Surrogate-model predictions

We ran surrogate HSE06 on a Te–N defect pair (Te_N–N_i) in wurtzite AlN [P6_3mc, No. 186] and found that its binding energy ((Te_N–N_i)[3+] from Te_N[2+] + N_i[+], > 0 is attractive) is 0.13 eV.

When Ta interstitial migration in 3C-SiC [F-43m, No. 216] (neutral charge state) is calculated with surrogate r²SCAN, the migration barrier is 1.59 eV.

We ran ML-HSE06 on Re on Hf's site next to interstitial Li in monoclinic HfO2 [P21/c] and found that its binding energy ((Re_Hf–Li_i)[4+] from Re_Hf[3+] + Li_i[+], > 0 is attractive) is -0.37 eV.

We ran ML-estimated r²SCAN on Ar migration by the interstitial mechanism in GaSb [F-43m] (zinc-blende, charge 0) and found that its migration barrier is 0.89 eV.

We ran ML-HSE06 on a N–Sc defect pair (N_Si–Sc_Si) in diamond cubic Si and found that its binding energy ((N_Si–Sc_Si)[-] from N_Si[0] + Sc_Si[-], > 0 is attractive) is 1.45 eV.

We ran estimated r²SCAN on P interstitial migration in bixbyite Y2O3 [Ia-3, No. 206] (1+ charge state) and found that its migration barrier is 1.32 eV.

When a C–Sc defect pair (C_Al–Sc_Al) in α-Al2O3 is calculated with surrogate HSE06 (remark: shallow levels aren't counted), the (+/2+) double donor level above the valence band is 0.69 eV.

We ran estimated HSE06 on As on Si's site next to Pd on Si's site in zinc-blende SiGe [F-43m] (an ordered alloy) (remark: shallow levels aren't counted) and found that its (-/0) acceptor level above the valence band is 0.79 eV.